- Cu3Cr2Te3 (Pmmn), (401) surface: ML-r²SCAN surface energy γ 0.33 J/m^2
- RhPt2P6 (001) surface (#61): ML-r²SCAN surface energy γ 1.46 J/m^2
- Cd3Te2S (130) surface (#9): ML-r²SCAN surface energy γ 0.33 J/m^2
- C20H19Br (010) surface (#7): ML-r²SCAN+rVV10 surface energy γ 0.08 J/m^2
- InNbO4 (010) surface (#65): ML-r²SCAN surface energy γ 0.73 J/m^2
- MnGe3O8 (010) surface (#71): ML-r²SCAN surface energy γ 1.14 J/m^2
- Nb6AuIn (111) surface (#200): ML-PBEsol surface energy γ 2.25 J/m^2
- In7Sn3Te3As4 (100) surface (#72): ML-r²SCAN surface energy γ 0.31 J/m^2
- BaY2MgO5 (112) surface (#62): ML-r²SCAN surface energy γ 1.26 J/m^2
- LiAg3IrAu3S8 (121) surface (#13): ML-r²SCAN surface energy γ 0.46 J/m^2
- Sc2Al5RuO12 (P-1), (01-1) surface: ML-r²SCAN surface energy γ 1.51 J/m^2
- RbK2YV2O8 (0001) surface (#164): ML-r²SCAN surface energy γ 0.41 J/m^2